Estimated by a model fitted to DFT

estimated HSE06 gives the W-F pair (W_Zn–F_O) in GaInO4Zn (P2/m, monoclinic) (atomically ordered alloy) (remark: shallow levels aren't counted) a (+2/+1) defect level above the top of the valence band of 2.8 eV.
ML-estimated HSE06 predicts that the Cu-Lu pair (Cu_i–Lu_Al) in alpha-Al2O3 (R-3c, rhombohedral) (remark: shallow levels aren't counted) has a (+2/+1) defect level above the top of the valence band of 2.73 eV.
surrogate HSE06 predicts that W on Hf's site next to interstitial Mn in HfSiO4 (I41/amd) (remark: shallow levels aren't counted) has a (+1/0) defect level below the bottom of the conduction band of 2.79 eV.
surrogate HSE06 predicts that the H-Be pair (H_i–Be_Mg) in rock-salt MgO has a complex binding energy (energy cost of separating the pair) for p-type limit, E_F = E_v of 0.76 eV.
surrogate HSE06 predicts that the Ge-Ag pair (Ge_Si–Ag_Si) in c-Si (remark: shallow levels aren't counted) has a (0/-1) defect level above the top of the valence band of 0.79 eV.
ML-HSE06 predicts that the P-Be pair (P_Hf–Be_Hf) in o-HfO2 (Pca21, orthorhombic) has a complex binding energy (energy cost of separating the pair) for (Be_Hf-P_Hf)^-5 from Be_Hf^-2 + P_Hf^-3 of -0.15 eV.
ML-predicted HSE06 predicts that the O-As pair (O_i–As_Si) in beta-N4Si3 has a complex binding energy (energy cost of separating the pair) for (As_Si-O_i)^-3 from As_Si^-1 + O_i^-2 of -0.31 eV.
ML-estimated HSE06 gives the Li-vacancy pair (Li_i–V_As) in cubic AsGa a complex binding energy (energy cost of separating the pair) for E_F = E_v + E_g/2 of 0.56 eV.